Rough figures, taken from calculations and perturbed at random

We ran approximate HSE06 on Mg incorporated on the Si sublattice adjacent to a Si-on-C antisite defect in 4H-silicon carbide and found that its association energy (Mg<sub>Si</sub><sup>-</sup> + Si<sub>C</sub><sup>0</sup> ⇌ (Mg<sub>Si</sub>-Si<sub>C</sub>)<sup>-</sup>, positive if bound) is 0.61 eV.

When W on Mo's site next to interstitial H in 2H-MoS2 (P63/mmc) is calculated with approximate HSE06, the association energy (W<sub>Mo</sub><sup>0</sup> + H<sub>i</sub><sup>0</sup> ⇌ (W<sub>Mo</sub>-H<sub>i</sub>)<sup>0</sup>, positive if bound) is 0.03 eV.

We ran approximate HSE06 on C incorporated on the B sublattice adjacent to O incorporated on the N sublattice in boron nitride (BN) (F-43m, cubic) and found that its association energy (C<sub>B</sub><sup>+</sup> + O<sub>N</sub><sup>+</sup> ⇌ (C<sub>B</sub>-O<sub>N</sub>)<sup>2+</sup>, positive if bound) is -1.82 eV.

We ran approximate HSE06 on N on O's site next to interstitial H in α-quartz SiO2 (P3221) and found that its association energy (N<sub>O</sub><sup>0</sup> + H<sub>i</sub><sup>+</sup> ⇌ (N<sub>O</sub>-H<sub>i</sub>)<sup>+</sup>, positive if bound) is 1.1 eV.

When Al incorporated on the Y sublattice adjacent to a H interstitial in C-type yttria is calculated with approximate HSE06, the (+/-) charge transition level above the VBM is 3.59 eV.

We ran approximate HSE06 on Al incorporated on the Hf sublattice adjacent to a Cu interstitial in monoclinic hafnia and found that its (3+/2+) charge transition level above the VBM is 0.5 eV.

When C on Si's site next to a vacancy of Si in zinc-blende SiGe (F-43m) (an ordered alloy) is calculated with approximate HSE06 (remark: C_Si–v_Si(0) can rearrange into a lower defect; C_Si–v_Si can rearrange into a lower defect; C_Si(0) can rearrange into a lower defect), the association energy (C<sub>Si</sub><sup>0</sup> + Vac<sub>Si</sub><sup>0</sup> ⇌ (C<sub>Si</sub>-Vac<sub>Si</sub>)<sup>0</sup>, positive if bound) is 0.03 eV.

We ran approximate HSE06 on Nb incorporated on the Zr sublattice adjacent to the O self-interstitial in monoclinic zirconium dioxide (P2<sub>1</sub>/c, monoclinic) (remark: Nb_Zr–O_i(+1) is lower with its parts further apart) and found that its association energy (Nb<sub>Zr</sub><sup>+</sup> + O<sub>i</sub><sup>0</sup> ⇌ (Nb<sub>Zr</sub>-O<sub>i</sub>)<sup>+</sup>, positive if bound) is 0.03 eV.